A fitted model's guesses for possibly hypothetical materials:

barium calcium aluminum phosphide Ba2CaAl2P4 in C2/m, titanium dopant on an aluminum site / ML-HSE06 hybrid DFT (remark: further charges may be stable) / transition level above valence band (0/-1) 1.10 eV